Surrogate-model predictions

Crystal	Symmetry	Case	Functional	Result
2H-WSe2	P63/mmc	Sc substituting for W immediately neighbouring an interstitial Na atom	ML-estimated HSE06	complex binding energy with E_F at mid-gap 0.88 eV
CuAu-I ordered InGaAs2	P-4m2	nearest-neighbor pair of a Mg_Ga substitution and an Ag_Ga substitution, an ordered alloy	estimated HSE06	binding energy of the 0 complex 0.15 eV
rutile SnO2	-	complex of Ti in place of one Sn atom and a F interstitial	surrogate HSE06	pair binding energy at total charge +1 0.78 eV
diamond cubic Si	Fd-3m	Cl_i interstitial beside a Ga_Si substitution	surrogate HSE06	binding energy (positive if they attract) (Fermi level at the valence band's top) 0.76 eV
alpha-quartz SiO2	P3221	P-on-O substitution and one P atom in place of a host Si atom side by side	ML-predicted HSE06	binding energy (positive if they attract) (P_O(0) + P_Si(+1) → P_O–P_Si(+1)) 0.91 eV
HfO2	Pca21	Sc on the Hf sublattice immediately neighbouring the W_Hf substitutional defect	estimated HSE06	binding energy (positive if they attract) (Fermi level at the host's own trapped hole's level) -0.02 eV
4H-SiC	P63mc	vanadium at an interstitial site next to a Si antisite on the C site	estimated HSE06	binding energy (positive if they attract) (Si_C(0) + vanadium_i(+2) → Si_C–vanadium_i(+2)) 0.99 eV
diamond	-	Sr in place of one C atom beside Be substituting for C	ML-predicted HSE06	reaction energy gain for Be_C(-1) + Sr_C(0) → Be_C–Sr_C(-1) 5.51 eV
zinc-blende GaAs	F-43m	Al_Ga-Si_As pair	estimated HSE06	neutral binding energy -0.09 eV
rutile TiO2	-	F substituting for O beside an Ag atom occupying a Ti site	surrogate HSE06	fixed-charge binding energy (q = +2) 0.22 eV
θ-Al2O3	-	nearest-neighbor pair of a Sc_Al substitution and substitutional B on the Al sublattice	ML-estimated HSE06	binding energy for B_Al(+1) + Sc_Al(0) → B_Al–Sc_Al(+1) 0.32 eV
cubic Sc2O3	Ia-3	Zr on the Sc sublattice and substitutional Cl on the O site on neighbouring sites	surrogate HSE06	stabilization energy of the pair in Cl_O(+1) + Zr_Sc(-1) → Cl_O–Zr_Sc(0) 0.85 eV